* KNa4SnSb3 [P21/c]: ML-r2SCAN+rVV10 electron effective mass 0.66 electron masses
* C13H13RaCl3O3 [P21]: ML-r2SCAN+rVV10 electron effective mass 5.5 electron masses
* Zn4In2As3I5 [C2/m]: ML-r2SCAN+rVV10 electron effective mass 0.183 electron masses
* CsMgVO4·6H2O [F-43m]: ML-r²SCAN electron effective mass 18.0 electron masses
* RbLiSrCl4 [P21/m]: ML-r2SCAN+rVV10 electron effective mass 0.48 electron masses
* Sr2CaF6 [I-4m2]: ML-r2SCAN+rVV10 electron effective mass 0.57 electron masses
* AgC6F5 [Cmcm]: ML-r2SCAN+rVV10 electron effective mass 1.50 electron masses
* K4Zn3Cl10 [I4/mmm]: ML-r2SCAN+rVV10 electron effective mass 0.46 electron masses
* Ti2Pd2GaSb [I-42d]: ML-r²SCAN electron effective mass 1.02 electron masses
* Mg5Se4S [R3m]: ML-r²SCAN electron effective mass 0.247 electron masses
* C6H7BrO4 [P21]: ML-r2SCAN+rVV10 electron effective mass 7.2 electron masses
* NaCu5B3MoO10 [P1]: ML-r2SCAN+U electron effective mass 2.75 electron masses
* BaCa4Mg2CuP5 [P21/c]: ML-r²SCAN electron effective mass 0.69 electron masses
* RbScTaF9 [Pmn21]: ML-r²SCAN electron effective mass 19.4 electron masses
* AlPuO3 [Pm-3m]: ML-r²SCAN electron effective mass 4.7 electron masses
* Cd2MgSnCl8 [P2/m]: ML-r2SCAN+U+rVV10 electron effective mass 0.77 electron masses